Machine-learning estimates for known or invented materials (not simulated directly)

* cubic scandium nitride (Fm-3m), Be atom occupying a Sc lattice site, at the defect's most favorable μ limit: ML-r2SCAN with HSE06 band edges (remark: further charges may be stable) defect formation energy E^f for a mid-gap Fermi level 2.29 eV
* hexagonal NdCo₂Ge₃Pd₁₄ (P6₃mc): ML-r²SCAN formation energy from the elements -0.39 eV/atom
* triclinic titanium vanadium oxide Ti$_4$V$_2$O$_{11}$ (P-1): ML-r2SCAN+U formation energy from the elements -3.07 eV/atom
* ZrAg/InGaP$_2$(001) Schottky contact: ML-r²SCAN specific interface energy γ$_i$ -1.18 J/m^2
* Pd$_3$Sn(110)/CaIn$_2$P$_2$(10-10) stack: ML-r2SCAN+rVV10 (remark: this method failed a lab check) ideal work of separation 1.85 J/m^2
* BaCdZr2O6 (R-3): ML-HSE06 predicted band gap 5.24 eV
* Fm-3m CeO2(111) on F-43m AlAs(111)A, fit 3: ML-r2SCAN+rVV10 (remark: this method failed a lab check) ideal work of separation 1.98 J/m^2
* trigonal Rb$_2$In$_2$O$_3$Se (P3m1): ML-r2SCAN+rVV10 hole effective mass 1.86 mₑ